Rough figures, taken from calculations and perturbed at random

[approximate HSE06] beta-Si3N4 (P63/m), C on N's site next to Mg on Si's site (remark: C_N–Mg_Si can rearrange into a lower defect): ε(-2/-3) above the valence band maximum = 3.5 eV
[approximate HSE06] monoclinic HfO2 (P21/c), first-neighbour pair formed by Y at a site normally held by Hf and a single Sn atom replacing Hf: ε(-1/-3) referenced to the valence band edge = 4.96 eV
[approximate HSE06] zinc-blende InP (F-43m), nearest-neighbor pair of Sn substituting for In and Se replacing a P atom: energy of the +1/0 transition above the valence band top = 0.71 eV
[approximate HSE06] theta-Al2O3, N_O-V_Al complex (remark: N_O–v_Al can rearrange into a lower defect): transition level above valence band (+1/0) = 2.43 eV
[approximate HSE06] wurtzite AlN, C in place of one N atom paired with Ti in place of one Al atom (remark: C_N–Ti_Al(+4) may not be converged): +4/+1 level relative to the VBM = -0.33 eV
[approximate HSE06] hexagonal La2O3 (P-3m1), N at an O site beside N at an O site (remark: a level of N_O–N_O may be missing): ε(+2/-2) − E_V = 2.92 eV
[approximate HSE06] monoclinic ZrO2 (P21/c), nearest-neighbour configuration of Nb on the Zr sublattice and the V_Zr defect (remark: the host may rearrange around Nb_Zr–v_Zr(+1); the host may rearrange around Nb_Zr–v_Zr(0)): thermodynamic +1/0 level above the valence band = 1.64 eV
[approximate HSE06] cubic Sc2O3 (Ia-3), nearest-neighbor pair of nitrogen substituting for oxygen and a magnesium atom occupying a scandium site: transition level above valence band (0/-1) = 2.21 eV
[approximate HSE06] monoclinic Ga2O3, Cl_O-H_i complex: +2/0 ionization level above the VBM = 4.28 eV
[approximate HSE06] Hf0.5Zr0.5O2 in hafnia's polar orthorhombic form, with Hf and Zr in alternate (001) planes, nearest-neighbor pair of an O_i interstitial and an O interstitial (remark: O_i–O_i(-4) may not be converged): 0/-4 level, VBM-referenced = 2.2 eV
[approximate HSE06] zircon, ZrSiO4, N at a site normally held by O and Al occupying one Si site on neighbouring sites (remark: Al_Si–N_O(+6) has rearranged away from the named sites; Al_Si–N_O(+6) may not be converged; Al_Si–N_O(+4) has rearranged away from the named sites): +6/+4 level, VBM-referenced = 1.4 eV
[approximate HSE06] zinc-blende SiGe (F-43m), Sb at a site normally held by Si paired with the V_Si defect at nearest-neighbour distance, an ordered alloy (remark: Sb_Si–v_Si(-1) can rearrange into a lower defect; Sb_Si–v_Si(-2) can rearrange into a lower defect; Sb_Si–v_Si can rearrange into a lower defect): thermodynamic charge transition level (-1/-2) from the valence band = 0.65 eV
[approximate HSE06] diamond cubic Si (Fd-3m), complex of Ge replacing a Si atom and an extra, interstitial Si atom: E(+2/0) − E_VBM = 0.91 eV
[approximate HSE06] wurtzite GaN (P63mc), Ge on Ga's site next to interstitial N: +2/+1 ionization level above the VBM = 1.79 eV
[approximate HSE06] alpha-quartz SiO2 (P3221), Mg substituting for Si next to substitutional C on the Si site (remark: C_Si–Mg_Si can rearrange into a lower defect): thermodynamic 0/-1 level above the valence band = 2.64 eV
[approximate HSE06] zinc-blende ZnS, S vacancy: ε(0/-1) referenced to the valence band edge = 3.33 eV
[approximate HSE06] rhombohedral LaAlO3, N replacing an O atom: transition level for 0/-1 relative to the VBM = 1.66 eV
[approximate HSE06] bulk 2H-WSe2, Nb_W substitutional defect with a vacancy on the W sublattice as its nearest neighbour (remark: at or just beyond a band edge in HSE06): transition level above valence band (+1/0) = -0.11 eV
[approximate HSE06] InGaZnO4 (P2/m), W substituting for In immediately neighbouring a single H interstitial, an ordered alloy (remark: W_In–H_i(+4) may not be converged): ε(+4/+3) above the valence band maximum = 2.1 eV
[approximate HSE06] α-CaF2, substitutional La on the Ca site with a single O atom replacing F as its nearest neighbour: thermodynamic charge transition level (+1/0) from the valence band = 3.47 eV
[approximate HSE06] 4H-SiC (P63mc), missing C atom: energy of the -1/-2 transition above the valence band top = 2.74 eV
[approximate HSE06] alpha-quartz GeO2 (P3121), Y_Ge substitution beside Y in place of one Ge atom (remark: Y_Ge–Y_Ge(-2) has rearranged away from the named sites): 0/-2 level relative to the VBM = 3.11 eV
[approximate HSE06] cubic Y2O3, hafnium at an yttrium site: thermodynamic charge transition level (+1/0) from the valence band = 5.24 eV
[approximate HSE06] diamond, Be_C substitutional defect directly beside the Ge_C substitutional defect: 0/-1 charge-state transition energy above the VBM = 4.21 eV
[approximate HSE06] cubic BN, C atom occupying a B site beside substitutional C on the B sublattice: ε(+2/+1) − E_V = 4.02 eV
[approximate HSE06] sinoite (Si2N2O), missing silicon atom beside a F_O substitution (remark: the host may rearrange around F_O–v_Si(+1); the host may rearrange around F_O–v_Si(0)): +1/0 level, VBM-referenced = 2.29 eV
[approximate HSE06] cubic GaP, O at a P site: E(0/-1) − E_VBM = 1.59 eV
[approximate HSE06] rutile TiO2 (P42/mnm), Al_Ti-V_O pair (remark: sensitive to the host's soft mode): position of the +2/+1 level above the VBM = 0.58 eV
[approximate HSE06] rock-salt MgO, substitutional N on the O site paired with a vacancy left by a missing Mg atom at nearest-neighbour distance (remark: N_O–v_Mg can rearrange into a lower defect): ε(-2/-3) referenced to the valence band edge = 3.98 eV
[approximate HSE06] HfSiO4 (I41/amd), F substituting for O paired with P at a Si site (remark: some electrons of F_O–P_Si(-6) may be the host's own; F_O–P_Si(-6) may not be converged; the host may rearrange around F_O–P_Si(-6)): ε(-4/-6) − E_V = 6.89 eV